A fitted model's guesses for known or invented materials

We ran ML-r²SCAN on Li2InYS4 (I-4) and found that its hole mass (along c) is 1.11 m_e. We ran ML-r2SCAN with HSE06 band edges on interstitial H in MgBeSeTe (R3m) (in the growth that favours it most) (remark: further charges may be stable) and found that its formation energy with Fermi level at valence band top (charge +1) is 0.99 eV. We ran ML-r2SCAN+rVV10 on Fm-3m CaTe(100) on Pbcm TlF(001), fit 2 and found that its interface dipole is 0.69 eV. When K2Ag5BiTe9 (#9) is calculated with ML-HSEsol, the density is 6.40 g/cm³.